1. LaO2 (space group P-1): ML-r2SCAN meta-GGA (remark: without LO-TO splitting) top zone-centre optical mode 969 cm-1
2. BiInTeO₆ (space group P-31c): ML-r2SCAN meta-GGA (remark: without LO-TO splitting) top zone-centre optical mode 683 cm-1
3. PdSb₂Se₃ (space group P-3m1): ML-r²SCAN+rVV10 (remark: without LO-TO splitting) top zone-centre optical mode 207 cm-1
4. ordered Al₀.₅In₀.₅Se (space group R-3m): ML-r²SCAN+rVV10 (remark: without LO-TO splitting) top zone-centre optical mode 379 cm-1
5. Li₂HfSnSe₄ (lithium hafnium tin selenide) (space group Pc): ML-r2SCAN meta-GGA (remark: without LO-TO splitting) top zone-centre optical mode 325 cm-1
6. NiRu₂GeO₆ (space group R3): ML-r²SCAN+U (remark: without LO-TO splitting) top zone-centre optical mode 670 cm-1
7. Rb₅NaCuSi₂O₈ (space group Cc): ML-r²SCAN+U (remark: without LO-TO splitting) top zone-centre optical mode 952 cm-1
8. CoSn(PO4)2 (space group P21/m): ML-r²SCAN+U (remark: without LO-TO splitting) top zone-centre optical mode 1230 cm-1
9. MnSn₂TaO₈ (manganese tin tantalum oxide) (space group P-1): ML-r²SCAN+U (remark: without LO-TO splitting) top zone-centre optical mode 813 cm-1
10. K3Sc(BO3)2 (space group P21/c): ML-r2SCAN meta-GGA (remark: without LO-TO splitting) top zone-centre optical mode 1340 cm-1
11. LaIn₇ intermetallic (space group Fm-3m): ML-r2SCAN meta-GGA (remark: without LO-TO splitting) top zone-centre optical mode 142 cm-1
12. K2SiF4 (space group P21/c): ML-r2SCAN meta-GGA (remark: without LO-TO splitting) top zone-centre optical mode 738 cm-1
13. lead(IV) fluoride (space group I4/mmm): ML-r²SCAN+rVV10 (remark: without LO-TO splitting) top zone-centre optical mode 586 cm-1
14. NH₄NiPO₄·H₂O (space group Pmn2₁): ML-r²SCAN+U (remark: without LO-TO splitting) top zone-centre optical mode 3632 cm-1
15. Mn₂Co₂₁B₆ (manganese cobalt boride) (space group Fm-3m): ML-r2SCAN meta-GGA (remark: without LO-TO splitting) top zone-centre optical mode 571 cm-1
16. Ti6Fe7CoBi2O27 (space group P1): ML-r²SCAN+U (remark: without LO-TO splitting) top zone-centre optical mode 783 cm-1
17. BaUSiO₆ (space group P4₂/m): ML-r²SCANh (remark: without LO-TO splitting) top zone-centre optical mode 1004 cm-1
18. BaDy₂S₄ (barium dysprosium sulfide) (space group P6₃/mmc): ML-r²SCAN0 (remark: without LO-TO splitting) top zone-centre optical mode 341 cm-1
19. GaCrVO₆ (gallium chromium vanadium oxide) (space group P4₂nm): ML-r²SCAN+rVV10 (remark: without LO-TO splitting) top zone-centre optical mode 795 cm-1
20. Be₄Al₅V₃O₁₆ (beryllium aluminum vanadium oxide) (space group P2₁/m): ML-r²SCAN+U (remark: without LO-TO splitting) top zone-centre optical mode 931 cm-1
21. AgInCr₄Se₈ (silver indium chromium selenide) (space group F-43m): ML-r2SCAN meta-GGA (remark: without LO-TO splitting) top zone-centre optical mode 284 cm-1
22. LiVP2Se6 (space group P1): ML-r²SCAN+rVV10 (remark: without LO-TO splitting) top zone-centre optical mode 501 cm-1
23. MgAu2TiS4 (space group C2/c): ML-HSEsol (remark: without LO-TO splitting) top zone-centre optical mode 429 cm-1
24. MgCu₃H₄S₂F₁₀ (space group Cc): ML-r2SCAN meta-GGA (remark: without LO-TO splitting) top zone-centre optical mode 3183 cm-1
25. CuGePdO₄ (space group Imma): ML-r²SCAN+U (remark: without LO-TO splitting) top zone-centre optical mode 691 cm-1
26. Ca2LaGa7S14 (space group P3): ML-r2SCAN meta-GGA (remark: without LO-TO splitting) top zone-centre optical mode 411 cm-1
27. NbW₃ intermetallic (space group Fm-3): ML-r2SCAN meta-GGA (remark: without LO-TO splitting) top zone-centre optical mode 238 cm-1
28. Na2Ga2As2O (space group C2/m): ML-r²SCAN+rVV10 (remark: without LO-TO splitting) top zone-centre optical mode 668 cm-1
29. Sr₂GeSnO₆ (space group P2₁/c): ML-r2SCAN meta-GGA (remark: without LO-TO splitting) top zone-centre optical mode 779 cm-1
30. anhydrous magnesium sulfate (space group C2): ML-r2SCAN meta-GGA (remark: without LO-TO splitting) top zone-centre optical mode 1233 cm-1
31. Sr₂BiInSe₅ (strontium bismuth indium selenide) (space group Cmc2₁): ML-r²SCAN+rVV10 (remark: without LO-TO splitting) top zone-centre optical mode 244 cm-1
32. ZnW₄Co₁₀ intermetallic (space group Amm2): ML-r²SCAN+U (remark: without LO-TO splitting) top zone-centre optical mode 320 cm-1